Values estimated by a neural network for real and hypothetical materials (not calculations).

Q: What does ML-DFT-r2SCAN give for Zr4NiP(0001) surface (space group P3m1, No. 156)?
A: The surface energy γ is 1.7 J m⁻².

Task: estimate the ML-DFT-r2SCAN result for Hf5ZrC6(001) surface (space group C2/m, No. 12).
Answer: surface energy γ 3.1 J m⁻²